P4/nmm AcOCl (001) covered by Pm-3m LaB6 (111) by ML-r2SCAN+rVV10 with HSE06 band edges (remark: this method failed a lab check) -> electron barrier 1.76 eV
R-3m Al4C3 (0001) covered by I41/amd Sn (110) by ML-r2SCAN+rVV10 with HSE06 band edges (remark: this method failed a lab check) -> electron barrier 1.21 eV
R3m BaTiO3 (11-20) covered by Cmcm SrSn (010) by ML-r2SCAN+rVV10 with HSE06 band edges (remark: this method failed a lab check) -> electron barrier 0.15 eV
P63/mmc YCuO2 (11-20) covered by P63/mmc Ti2GaC (0001) by ML-r2SCAN+rVV10 with HSE06 band edges (remark: this method failed a lab check) -> electron barrier 1.30 eV
Pm-3m ScPt(110) on Pnma ScAlO3(100), fit 3 by ML-r2SCAN+rVV10 with HSE06 band edges (remark: this method failed a lab check) -> electron barrier 2.15 eV
P-3m1 Sb2Te(0001) on F-43m NbFeSb(110) by ML-r2SCAN+rVV10 with HSE06 band edges (remark: this method failed a lab check) -> electron barrier 0.55 eV
R-3m Bi2Se3 (0001) covered by Fm-3m Cu (111) by ML-r2SCAN+rVV10 with HSE06 band edges (remark: this method failed a lab check) -> electron barrier -0.87 eV
Fm-3m LiBr (100) covered by P213 CoSi (110) by ML-r2SCAN+rVV10 with HSE06 band edges (remark: this method failed a lab check) -> electron barrier 3.39 eV
R-3m KPrTe2 (10-14) covered by I4/mmm MoSi2 (001) by ML-r2SCAN+rVV10 with HSE06 band edges (remark: this method failed a lab check; 4f levels left out) -> electron barrier 0.71 eV
P-3m1 BaMg2Bi2 (0001) covered by P63/mmc Zr (10-10) by ML-r2SCAN+rVV10 with HSE06 band edges (remark: this method failed a lab check) -> electron barrier 0.26 eV
F-43m AlSb (100) covered by Im-3m Cr (100) by ML-r2SCAN+rVV10 with HSE06 band edges (remark: this method failed a lab check) -> electron barrier 1.11 eV
R-3m MgCN2 (11-20) covered by I41/amd Mo2N (100) by ML-r2SCAN+rVV10 with HSE06 band edges (remark: this method failed a lab check) -> electron barrier 2.04 eV
P-3m1 Pr2O2Se (01-11) covered by Pmmn Cu3Al (001), lattice match 2 by ML-r2SCAN+rVV10 with HSE06 band edges (remark: this method failed a lab check; 4f levels left out) -> electron barrier 1.20 eV
P63mc ZnS (10-10) [4H polytype] covered by I4/mmm WSi2 (001) by ML-r2SCAN+rVV10 with HSE06 band edges (remark: this method failed a lab check) -> electron barrier 1.49 eV
P42/nmc Zn3P2 (100) covered by Fm-3m Co2FeAl (110), lattice match 2 by ML-r2SCAN+rVV10 with HSE06 band edges (remark: this method failed a lab check) -> electron barrier 0.72 eV
Fm-3m InTe(100) on Pnma BaCO3(100) by ML-r2SCAN+rVV10 with HSE06 band edges (remark: this method failed a lab check) -> electron barrier 3.15 eV
R-3m RbLaS2 (0001) covered by P63/mmc PtSn (10-10) by ML-r2SCAN+rVV10 with HSE06 band edges (remark: this method failed a lab check) -> electron barrier 3.07 eV
C2/m Pt3Si(110) on I-4 Cu2ZnSnS4(100) by ML-r2SCAN+rVV10 with HSE06 band edges (remark: this method failed a lab check) -> electron barrier 0.68 eV
Pnma SrSnO3 (010) covered by Im-3m Cr (100) by ML-r2SCAN+rVV10 with HSE06 band edges (remark: this method failed a lab check) -> electron barrier 0.04 eV
I-4 Zr3Te(100) on R-3m SnSb2Te4(0001) by ML-r2SCAN+rVV10 with HSE06 band edges (remark: this method failed a lab check) -> electron barrier 0.05 eV
Ia-3 Dy2O3 (110) covered by P63/mmc Be (0001) by ML-r2SCAN+rVV10 with HSE06 band edges (remark: this method failed a lab check; 4f levels left out) -> electron barrier 1.71 eV
Pa-3 ZnSe2 (110) covered by Fm-3m Co2MnSi (111) by ML-r2SCAN+rVV10 with HSE06 band edges (remark: this method failed a lab check) -> electron barrier 0.96 eV
I-42d MgSiAs2 (001) covered by Pm-3m VRh3 (100) by ML-r2SCAN+rVV10 with HSE06 band edges (remark: this method failed a lab check) -> electron barrier 0.98 eV
Cmce BaB2Se6 (001) covered by Fm-3m Ca (110) by ML-r2SCAN+rVV10 with HSE06 band edges (remark: this method failed a lab check) -> electron barrier 0.75 eV
Pm-3m SrTiO3 (100) covered by I4/mcm Ta2B (001) by ML-r2SCAN+rVV10 with HSE06 band edges (remark: this method failed a lab check) -> electron barrier 0.27 eV
P-3m1 Ba5Ta4O15 (0001) covered by Fm-3m Pt (111) by ML-r2SCAN+rVV10 with HSE06 band edges (remark: this method failed a lab check) -> electron barrier 1.60 eV
Pm-3m LaAlO3 (110) covered by Cmcm LaRh (001) by ML-r2SCAN+rVV10 with HSE06 band edges (remark: this method failed a lab check) -> electron barrier 0.84 eV
R-3m NaRhO2 (0001) covered by Cmmm Nb5B6 (010), lattice match 2 by ML-r2SCAN+rVV10 with HSE06 band edges (remark: this method failed a lab check) -> electron barrier 1.78 eV
C2/m BiS2 (110) covered by Pm-3n Nb3Pt (110) by ML-r2SCAN+rVV10 with HSE06 band edges (remark: this method failed a lab check) -> electron barrier 0.48 eV
Pm-3m YMg(110) on R-3m KYS2(10-14), fit 2 by ML-r2SCAN+rVV10 with HSE06 band edges (remark: this method failed a lab check) -> electron barrier 0.29 eV
P42/mnm SnO2 (100) covered by Pm-3m RuAl (110) by ML-r2SCAN+rVV10 with HSE06 band edges (remark: this method failed a lab check) -> electron barrier -0.33 eV
Pm-3m YAg(100) on Fm-3m BaSe(100) by ML-r2SCAN+rVV10 with HSE06 band edges (remark: this method failed a lab check) -> electron barrier 0.13 eV